Properties predicted by machine learning for materials that may not exist (not simulated directly)

Compound & Space group & System & Functional & Remark & Result \\
\hline
tetragonal In6Tl4Mg5O20 & P-42m, #111 & - & ML-r2SCAN+rVV10 & - & estimated band gap 1.12 eV \\
rhombohedral Ge5Te6 & R-3m, #166 & - & ML-r2SCAN+D4 & - & formation energy -0.02 eV per atom \\
Sb2Te3 monolayer on a MoSi2(110) electrode & - & - & ML-r2SCAN+rVV10 & - & unrelaxed work of separation 1.23 J/m² \\
Y2GeO5 & C2/c & (001) surface, from the bulk band edges & ML-HSE & - & ionization potential 6.69 eV \\
InGaAs (43.75% In)/InAlAs (50% In) heterojunction on In0.75Al0.25As(001) & - & - & ML-HSE06 + spin-orbit coupling & this method failed a lab check & hole barrier from the first layer into the second 0.31 eV \\
monoclinic Ir4Cr2O13 & C2/m, #12 & - & ML-HSE & - & estimated band gap 0.00 eV \\
tetragonal Nb2MnHf8CeSiN11 & P-42m, #111 & - & ML-r²SCAN & - & estimated band gap 0.00 eV \\
NiTe2(0001)/Pd2Ge(10-10) & - & - & ML-r2SCAN+rVV10 & this method failed a lab check & work of separation 1.54 J/m² \\
Cr3Ge contact on InGaAs2(110) & - & - & ML-r²SCAN & - & interface energy 1.71 J/m² \\
rhombohedral GaPtIrTa2Si & R3m, #160 & - & ML-DD-RSH-CAM with spin-orbit coupling & - & estimated band gap 1.27 eV \\
Mo(100)/InGaN2(100) [wurtzite (11-20)] & - & - & ML-r2SCAN+rVV10 & this method failed a lab check & work of separation 3.38 J/m² \\
KTa0.25Sb0.75O3/KTa0.75Sb0.25O3 heterojunction on KTa0.5Nb0.5O3(001) & - & - & an ML model of a dielectric-dependent hybrid + spin-orbit coupling & this method failed a lab check & hole barrier from the first layer into the second -0.07 eV \\